# ML estimates for materials that may not exist (not calculations)

Calculations on a (110)-oriented surface of RbMnSbSe3 (Cmc21) with ML-r2SCAN meta-GGA yield a surface energy of 0.23 J/m2.
Calculations on the (110) surface of Pr2Sc3Ge5 (P4/mnc) with ML-DFT (PBEsol) yield a surface energy of 1.22 J/m2.
Calculations on a (101)-oriented surface of Mn2Ni4ZnSn (P4/mmm) with ML-r2SCAN meta-GGA yield a surface energy of 1.84 J/m2.
Calculations on a (110)-oriented surface of NiPd5Au6 (Immm) with ML-r2SCAN meta-GGA yield a surface energy of 1.35 J/m2.
With ML-r2SCAN meta-GGA, we obtain for a (112)-oriented surface of KAg9Au2 (I41/amd) a surface energy of 0.81 J/m2.
Calculations on the (312) surface of YHfSi2 (Cmcm) with ML-r2SCAN meta-GGA yield a surface energy of 1.43 J/m2.
Calculations on a (111)-oriented surface of NaMgPO4 (Pnma) with ML-r²SCAN+U yield a surface energy of 1.03 J/m2.
With ML-r²SCAN+rVV10, we obtain for the (113) surface of CsLiTiSe3 (P-1) a surface energy of 0.32 J/m2.
Calculations on a (1-11)-oriented surface of La16PdGa15O48 (P-1) with ML-r2SCAN meta-GGA yield a surface energy of 1.31 J/m2.
Calculations on a (132)-oriented surface of Mg5Sn2P8Os8Rh (Pmm2) with ML-r2SCAN meta-GGA yield a surface energy of 1.52 J/m2.
With ML-r2SCAN meta-GGA, we obtain for a (11-22)-oriented surface of Sc5TiO6 (P63/mcm) a surface energy of 1.34 J/m2.
With ML-r²SCAN+rVV10, we obtain for the (001) surface of CdZnSbI (Pmma) a surface energy of 0.21 J/m2.
With ML-r2SCAN meta-GGA, we obtain for a (112)-oriented surface of Ba2YCoO5 (P21/c) a surface energy of 0.91 J/m2.
Calculations on a (100)-oriented surface of Sc3Cu3O (Fd-3m) with ML-r2SCAN meta-GGA yield a surface energy of 1.64 J/m2.
Calculations on a (11-22)-oriented surface of Ba3CaAlSbO10 (P63/mmc) with ML-r2SCAN meta-GGA yield a surface energy of 0.96 J/m2.
With ML-r2SCAN meta-GGA, we obtain for a (101)-oriented surface of PtSn3O5 (P2/m) a surface energy of 0.57 J/m2.